ZrS2 monolayer in contact with Cu (111)
functional: ML-r²SCAN+rVV10 with HSE06 band edges
remark: this method failed a lab check
electron barrier height: 0.33 eV

BiOCl monolayer in contact with Pb (111)
functional: ML-r²SCAN+rVV10 with HSE06 band edges
remark: this method failed a lab check
electron barrier height: -0.34 eV